A fitted model's guesses for known or invented materials (not first-principles results)

[ML-r2SCAN+U and HSE06] NiFe4O8 (C2/m): electronic permittivity = 6.10
[ML-DFT (r2SCAN)] HfTaCr (Imma, #74), (110)-oriented surface: work function = 3.72 eV
[ML-r2SCAN+rVV10 with HSE06 band edges] F-43m CdTe(110) on P63mc AlN(10-10): valence offset (film less substrate) = 1.64 eV
[an ML model of the study of adsorption in HSE06+D4 (starting from r2SCAN's structures)] ZrMnN (P4/nmm, #129), (001)-oriented surface: adsorption energy of CO by HSE06+D4 = -0.87 eV
[ML-DFT (r2SCAN)] Ca4AcO(BO3)3 (Cm, #8): formation energy = -3.21 eV per atom
[ML-r2SCAN, quasi-harmonic to first order] Ni7Ir3 (C2/m): mean linear thermal expansion at 300 K by r2SCAN = 9.4 10⁻⁶/K
[ML-DFT (r2SCAN)] HfAg on amorphous ZrO2 with 2 O/nm² between them (remark: a learned potential made the glass; this method failed a lab check): effective work function = 3.61 eV
[ML-DFT (r2SCAN)] CsK2CuO2 (I4/mmm), (301) surface: ionization energy = 1.67 eV